* CuLa4O8Zn (I4cm, tetragonal): ML-r2SCAN meta-GGA (remark: without LO-TO splitting) highest zone-center phonon 624 cm-1
* monolayer PtS2 on Au(111): ML-r²SCAN+rVV10 unrelaxed work of separation 0.74 J/m²
* O5S2Tb2Ti2 (I4/mmm, tetragonal), Mg at the Tb position: ML-r²SCAN with HSE06 band edges (remark: further charges may be stable; 4f levels left out) transition level above valence band (0/-1) 0.08 eV
* SrHoVRuO6 (Fm-3m), (111) surface, from the bulk band edges: ML-r2SCAN meta-GGA (remark: 4f levels left out) ionization potential 3.61 eV
* CrPdRhTi (P4mm, tetragonal): ML-r2SCAN meta-GGA plasma frequency 2.99 eV
* In2MoO3 (I4/mmm, tetragonal): ML-r2SCAN meta-GGA predicted band gap 0.00 eV
* W (110)/ZrC (001) (rock salt type): ML-r²SCAN+rVV10 (remark: this method failed a lab check) work of separation 3.59 J/m²
* IORb3 (Pm-3m, cubic), at 300 K: ML-r²SCAN+rVV10 isotopically pure lattice thermal conductivity 0.79 W/(m K)
* GdPdTi3 (10-1) (P2/m, monoclinic): ML-r²SCAN+rVV10 work function 3.41 eV
* CaY2HfTiPdO10 (P-1): ML-r2SCAN meta-GGA predicted band gap 1.89 eV
* TiSi2 (021) (Cmcm)/AlN (11-20) interface: ML-r²SCAN+rVV10 with HSE06 band edges (remark: this method failed a lab check) electron barrier 2.38 eV
* Na6Ta7Nb7O38 (P21212): ML-r²SCAN+U formation energy -2.94 eV/atom
* Cu(001) on TiC(001) (rock salt structure): ML-r²SCAN+rVV10 (remark: this method failed a lab check) work of separation 2.58 J/m²
* Pd(111) on SiC(10−10) (4H structure): ML-r²SCAN+rVV10 with HSE06 band edges electron barrier 1.90 eV
* AlCdLiMgO4 (Pc, monoclinic): ML-r²SCAN+rVV10 (remark: without LO-TO splitting) highest zone-center phonon 742 cm-1
* Pmmn Cu3Sn(001) on R-3m BaGeF6(11-20): ML-r²SCAN+rVV10 with HSE06 band edges (remark: this method failed a lab check) electron barrier 2.27 eV
* KO4Re (10-2) (P21/c, monoclinic): ML-r²SCAN+rVV10 ionization potential 7.66 eV
* C4Nb4Sc (001) (I4/m, tetragonal): ML-r2SCAN meta-GGA surface energy 1.84 J/m2
* non-crystalline Ge19Si24Te13S44: an ML model of a learned potential density 2.72 g/cm³
* Li5NbO4 (Pmmn, orthorhombic): ML-r2SCAN meta-GGA formation energy -2.16 eV/atom
* Li3PS2Te2 (Pmn21, orthorhombic), Ge at the P position: an ML model of the study of a defect (r²SCAN, against HSE06's band edges) (remark: further charges may be stable) defect's formation energy in mid-gap, under the growth that favours it 0.49 eV
* BiMgO6Ta (0001) (R3m, rhombohedral): ML-r2SCAN meta-GGA surface energy 1.06 J/m2
* SrAl2O4 (P21/c), Cr on Al's site: ML-HSE06 hybrid DFT (remark: further charges may be stable) transition level above valence band (+1/0) 3.49 eV
* MgNi5 (P6/mmm, hexagonal), Ni/Mg site exchange, charge: 0: ML-r2SCAN meta-GGA energy to exchange two nearby atoms 1.42 eV
* non-crystalline Si0.91Al0.09O1.649N0.204: ML-r²SCAN with HSE06's shift (remark: a learned potential made the glass; this method failed a lab check) predicted Tauc gap 6.43 eV
* Ag6As8Ga4Hg4S13 (Pccm, orthorhombic), Er at the Hg position, in the growth that favours it most: ML-r²SCAN with HSE06 band edges (remark: further charges may be stable) formation energy with Fermi level in mid gap 1.51 eV
* non-crystalline Ba62Sn23S15: ML-r²SCAN+rVV10 (remark: a learned potential made the glass) density 4.88 g/cm³
* LaLiMgO6Te (I-4, tetragonal): ML-HSEsol predicted band gap 5.08 eV
* Co4HfSc3 (11-20) (R-3m, rhombohedral): ML-RPBE adsorption energy of OH by RPBE -1.83 eV
* AlFe2Zr (101) (Pmma, orthorhombic): ML-r2SCAN meta-GGA work function 3.82 eV
* Na2S (111) deposited on PbClF (001), coincidence cell 2: ML-r²SCAN+rVV10 with HSE06 band edges valence offset (film less substrate) 2.97 eV
* Ga2Se3 (Cc, monoclinic), Mg at the Ga position: ML-DD-RSH-CAM (remark: further charges may be stable) transition level above valence band (0/-1) 0.52 eV